## amorphous hafnium tellurium oxide (Hf0.58Te0.42O2)
ML-r2SCAN+rVV10 results
remark: a learned potential made the glass
Young's modulus: 83 GPa

## amorphous yttrium lutetium zirconium tantalum oxide (Lu/(Y+Lu+Zr+Ta) = 0.31, Zr/(Y+Lu+Zr+Ta) = 0.13, Ta/(Y+Lu+Zr+Ta) = 0.08)
ML-r2SCAN+rVV10 results
remark: a learned potential made the glass
Young's modulus: 118 GPa

## non-crystalline Zr0.5La0.25Hf0.25O1.557N0.212
ML-r2SCAN+rVV10 results
remark: a learned potential made the glass
Young's modulus: 122 GPa

## amorphous zinc indium germanium tantalum oxide (In/(Zn+In+Ge+Ta) = 0.1, Ge/(Zn+In+Ge+Ta) = 0.09, Ta/(Zn+In+Ge+Ta) = 0.04)
ML-r2SCAN+rVV10 results
remark: a learned potential made the glass
Young's modulus: 92 GPa

## amorphous Y–C–Te (28 at.% Y, 31 at.% C and 41 at.% Te)
ML-r2SCAN+rVV10 results
remark: a learned potential made the glass
Young's modulus: 40.7 GPa

## amorphous ZrAlHfSiON (17.2 at.% Zr, 7.5 at.% Al, 6.8 at.% Hf, 4.3 at.% Si, 57.2 at.% O and 7.1 at.% N)
ML-r2SCAN+rVV10 results
remark: a learned potential made the glass
Young's modulus: 139 GPa

## amorphous phosphorus hafnium oxide (Hf/(P+Hf) = 0.4)
ML-r2SCAN+rVV10 results
remark: a learned potential made the glass
Young's modulus: 69 GPa

## amorphous B0.524N0.476:H (18 at.% H, density 3.070 g/cm³)
ML-r2SCAN+rVV10 results
remark: a learned potential made the glass
Young's modulus: 550 GPa